Within ML-r2SCAN, CaAlZn₃Sn₃Au₁₄ (space group C2/m) is found to have a states at Fermi level with spin-orbit coupling of 0.325 per eV per atom.

Within ML-r2SCAN, Ca2La2GaPt3 (space group P3m1) is found to have a states at Fermi level with spin-orbit coupling of 0.627 per eV per atom.

Within ML-r2SCAN, BaSb4Pt2 (space group P21/m) is found to have a states at Fermi level with spin-orbit coupling of 0.324 per eV per atom.

Sr₂Pd₄GeSb₃ (space group P-4m2) was studied in ML-r2SCAN, where its states at Fermi level with spin-orbit coupling equals 0.478 per eV per atom.

Within ML-r2SCAN, Ba2Ni2As2Ga (space group C2/m) is found to have a states at Fermi level with spin-orbit coupling of 0.553 per eV per atom.

Rh4OGa3 (space group P4/nmm) was studied in ML-r2SCAN, where its states at Fermi level with spin-orbit coupling equals 0.360 per eV per atom.

WTa₄Mn (space group F-43m) was studied in ML-r2SCAN, where its states at Fermi level with spin-orbit coupling equals 0.615 per eV per atom.

GaTiTe2 (space group Cmce) was studied in ML-r2SCAN+rVV10, where its states at Fermi level with spin-orbit coupling equals 0.257 per eV per atom.